Output of a DFT surrogate for materials that may not exist (not first-principles results)

[ML-r2SCAN] amorphous Hf8S44Ge48 (remark: a learned potential made the glass): static dielectric constant = 19.5
[ML-r2SCAN] glassy Si0.31Zn0.29Pb0.29Hf0.11O1.42 (remark: a learned potential made the glass): static dielectric constant = 13.1
[ML-r2SCAN] glassy Ga0.59Zr0.23Ge0.18O1.7 (remark: a learned potential made the glass): static dielectric constant = 13.0
[ML-r2SCAN] glassy aluminum phosphorus scandium oxynitride (Al0.65P0.24Sc0.11O0.52N0.813) (remark: a learned potential made the glass): static dielectric constant = 10.6
[ML-r2SCAN] glassy Ta0.58Si0.23Al0.19O2.19 (remark: a learned potential made the glass): static dielectric constant = 10.9
[ML-r2SCAN] glassy Sn0.58Mg0.23Nb0.11Ga0.08O1.78 (remark: a learned potential made the glass): static dielectric constant = 14.6
[ML-r2SCAN] glassy Zn0.37La0.3Zr0.17Hf0.16O1.48 (remark: a learned potential made the glass): static dielectric constant = 20.9
[ML-r2SCAN] amorphous Al56Sr25Ti19 oxide (remark: a learned potential made the glass): static dielectric constant = 11.1
[ML-r2SCAN] amorphous Si75Rh25 oxide (remark: a learned potential made the glass): static dielectric constant = 5.07
[ML-r2SCAN] glassy As0.66S0.34 (remark: a learned potential made the glass): static dielectric constant = 11.3
[ML-r2SCAN] glassy Al0.67In0.16Nb0.13Sn0.04Ox (remark: a learned potential made the glass): static dielectric constant = 11.8
[ML-r2SCAN] glassy Al0.71Mg0.24Y0.05O1.38 (remark: a learned potential made the glass): static dielectric constant = 9.2